Calculated results with some random noise added

1. monoclinic hafnia, complex of an Al substitutional on Hf and a La substitutional on Hf: approximate DFT-HSE06 (remark: the host may rearrange around Al_Hf–La_Hf(+1); a lower state of Al_Hf–La_Hf(+1) may be missing; the host may rearrange around Al_Hf–La_Hf(0)) (+/0) charge transition level above the VBM 0.14 eV